ML-DFT (r2SCAN) predicts that Fe$_{2}$Ge$_{3}$Al$_{2}$ (101) (Ibam, orthorhombic) has a work function of 4.54 eV.

ML-DFT (r2SCAN) predicts that LiAlCo$_{4}$Ga$_{2}$ (12-38) (R-3m, rhombohedral) has a work function of 4.03 eV.

ML-DFT (r2SCAN) predicts that La$_{8}$RhGe$_{5}$ (312) (I-4, tetragonal) has a work function of 2.81 eV.

ML-DFT (r2SCAN) predicts that MgIn$_{12}$Ga$_{7}$ (11-20) (R-3, rhombohedral) has a work function of 4.02 eV.

ML-DFT (r2SCAN) predicts that the (001) surface of La2Pt6Sb (C2/m) has a work function of 4.07 eV.

ML-DFT (r2SCAN) predicts that ZrAc$_{3}$N$_{4}$ (01-18) (R-3m, rhombohedral) has a work function of 1.80 eV.

ML-DFT (r2SCAN) predicts that LiIrGa (11-20) (P6$_{3}$/mmc, hexagonal) has a work function of 4.09 eV.

ML-DFT (r2SCAN) gives Zr$_{2}$W (01-2) (P-1, triclinic) a work function of 3.95 eV.